Machine-learning estimates, not calculations

monoclinic ZrO2, 1NN complex of Mg at a site normally held by Zr with the In-on-Zr substitution; surrogate HSE06; binding energy with the Fermi level at the host's own trapped hole's level 0.6 eV
4H-SiC (space group P63mc), Ga on Si's site next to interstitial Co; surrogate HSE06 (remark: shallow levels aren't counted); 0/-1 charge-state transition energy above the VBM 3.02 eV
polar orthorhombic HfO2, C replacing an O atom beside As replacing a Hf atom; ML-predicted HSE06 (remark: shallow levels aren't counted); transition level above valence band (+5/+3) 2.44 eV